Predictions of a model fitted to DFT (not calculations):

At the ML-r²SCAN level, NiPd4Cu3 [P4/mmm, #123] shows an estimated E_g of 0.00 eV.